# Values estimated by a neural network for possibly hypothetical materials

Na6Sr14Zr2WN16 (Pbcn)
functional: ML-HSE06
predicted band gap including spin-orbit coupling: 2.26 eV

In3PoIr7S13 (C2)
functional: ML-r²SCAN+rVV10
predicted band gap including spin-orbit coupling: 0.58 eV

AuSb (Cmcm)
functional: ML-r²SCAN
predicted band gap including spin-orbit coupling: 0.00 eV

LiZn2SbS4 (I-42m)
functional: ML-HSE06
predicted band gap including spin-orbit coupling: 1.90 eV